Estimates for ideal, clean interfaces

{"formula": "Ce(111)/Ca-terminated CaTiO3(010) interface", "xc": "surrogate r²SCAN+rVV10", "remark": "this method failed a lab check: a work of adhesion's change between two substrates", "work of interfacial separation per unit area [J/m2]": 1.57}
{"formula": "Zr(0001) (P6_3/mmc)/TaB2(10-11) (P6/mmm) interface", "xc": "surrogate r²SCAN+rVV10", "interface separation energy [J/m2]": 4.33}
{"formula": "PdGa(110) (P2_13)/SrHg(111) (Pm-3m) interface", "xc": "surrogate r²SCAN+rVV10", "interface separation energy [J/m2]": 1.92}
{"formula": "Ti3O(0001) (P-31c)/TaB2(10-11) (P6/mmm) interface", "xc": "surrogate r²SCAN+rVV10", "interface separation energy [J/m2]": 4.39}